# Machine-learning estimates for materials that may not exist

Calculations on Ga0.57La0.27Si0.16O1.58 glass with ML-r2SCAN+rVV10 (remark: a learned potential made the glass) yield a density of 5.1 g/cm3.
Calculations on Sb0.26Te0.51Se0.23 glass with ML-r2SCAN+rVV10 (remark: a learned potential made the glass) yield a density of 5.6 g/cm3.
With ML-r2SCAN+rVV10, we obtain for amorphous Si40Hf34Al23Ta3 oxide (remark: a learned potential made the glass) a density of 5.0 g/cm3.
With ML-r2SCAN+rVV10, we obtain for Al0.46Sn0.25In0.17Ga0.12O1.62 glass (remark: a learned potential made the glass) a density of 5.1 g/cm3.
Calculations on tantalum aluminum oxynitride glass (Al/(Ta+Al) = 0.31, N/(N+O) = 0.28) with ML-r2SCAN+rVV10 (remark: a learned potential made the glass) yield a density of 7.4 g/cm3.
With ML-r2SCAN+rVV10, we obtain for amorphous Si65Al20B15 oxide (remark: a learned potential made the glass) a density of 2.2 g/cm3.
Calculations on Hf0.54Si0.39Ti0.07O2 glass with ML-r2SCAN+rVV10 (remark: a learned potential made the glass) yield a density of 6.1 g/cm3.
Calculations on Ta0.78Hf0.17Al0.05O2.37 glass with ML-r2SCAN+rVV10 (remark: a learned potential made the glass) yield a density of 7.7 g/cm3.
With ML-r2SCAN+rVV10, we obtain for Ga0.11Ge0.53S0.36 glass (remark: a learned potential made the glass) a density of 4.2 g/cm3.
Calculations on Ti0.42Zn0.34In0.24O1.54 glass with ML-r2SCAN+rVV10 (remark: a learned potential made the glass) yield a density of 5.2 g/cm3.
Calculations on Si0.84Zr0.12Hf0.04O2 glass with ML-r2SCAN+rVV10 (remark: a learned potential made the glass) yield a density of 2.7 g/cm3.
Calculations on silicon boron calcium oxynitride glass (B/(Si+B+Ca) = 0.15, Ca/(Si+B+Ca) = 0.03, N/(N+O) = 0.78) with ML-r2SCAN+rVV10 (remark: a learned potential made the glass) yield a density of 2.8 g/cm3.
Calculations on amorphous Zn57In31Sn12 oxide with ML-r2SCAN+rVV10 (remark: a learned potential made the glass) yield a density of 6.3 g/cm3.
Calculations on silicon strontium aluminum oxynitride glass (Sr/(Si+Sr+Al) = 0.28, Al/(Si+Sr+Al) = 0.28, N/(N+O) = 0.52) with ML-r2SCAN+rVV10 (remark: a learned potential made the glass) yield a density of 3.5 g/cm3.
Calculations on Al0.4Hf0.34Zr0.26O1.8 glass with ML-r2SCAN+rVV10 (remark: a learned potential made the glass) yield a density of 6.3 g/cm3.
Calculations on amorphous Hf80La20 oxynitride with 43% N with ML-r2SCAN+rVV10 (remark: a learned potential made the glass) yield a density of 9.1 g/cm3.
With ML-r2SCAN+rVV10, we obtain for amorphous Ge37Ta21Te42 (remark: a learned potential made the glass) a density of 7.1 g/cm3.
With ML-r2SCAN+rVV10, we obtain for In0.19Ge0.18Te0.63 glass (remark: a learned potential made the glass) a density of 5.6 g/cm3.
With ML-r2SCAN+rVV10, we obtain for Zr0.52Sr0.32Hf0.08Y0.08O1.64 glass (remark: a learned potential made the glass) a density of 5.3 g/cm3.
With ML-r2SCAN+rVV10, we obtain for Zr0.73Si0.27O2 glass (remark: a learned potential made the glass) a density of 4.6 g/cm3.
With ML-r2SCAN+rVV10, we obtain for Si0.84Al0.12Sr0.04O1.9 glass (remark: a learned potential made the glass) a density of 2.4 g/cm3.
Calculations on Zr0.42Ti0.23Hf0.22La0.13O1.94 glass with ML-r2SCAN+rVV10 (remark: a learned potential made the glass) yield a density of 6.2 g/cm3.
With ML-r2SCAN+rVV10, we obtain for Zr0.58Hf0.28Sr0.14O1.86 glass (remark: a learned potential made the glass) a density of 6.4 g/cm3.
With ML-r2SCAN+rVV10, we obtain for Hf0.46Na0.24La0.22Zr0.08O1.53 glass (remark: a learned potential made the glass) a density of 7.1 g/cm3.
Calculations on amorphous Ni59Ti33Y8 oxide with ML-r2SCAN+rVV10 (remark: a learned potential made the glass) yield a density of 5.0 g/cm3.
With ML-r2SCAN+rVV10, we obtain for Y0.91Bi0.09O1.5 glass (remark: a learned potential made the glass) a density of 5.5 g/cm3.
With ML-r2SCAN+rVV10, we obtain for Si0.59Ti0.23Y0.18O1.91 glass (remark: a learned potential made the glass) a density of 3.1 g/cm3.
With ML-r2SCAN+rVV10, we obtain for amorphous Si83B17 oxynitride with 77% N (remark: a learned potential made the glass) a density of 2.8 g/cm3.
Calculations on non-crystalline Zr0.56Ta0.18Y0.14Si0.12 with ML-r2SCAN (remark: a learned potential made the glass) yield a density of 7.4 g/cm3.
Calculations on amorphous B58Si23K14Na5 oxide with ML-r2SCAN+rVV10 (remark: a learned potential made the glass) yield a density of 2.1 g/cm3.
Calculations on Hf0.3Si0.29K0.29Al0.12O1.5 glass with ML-r2SCAN+rVV10 (remark: a learned potential made the glass) yield a density of 4.5 g/cm3.
With ML-r2SCAN+rVV10, we obtain for Ge0.04Sb0.53Te0.43 glass (remark: a learned potential made the glass) a density of 6.0 g/cm3.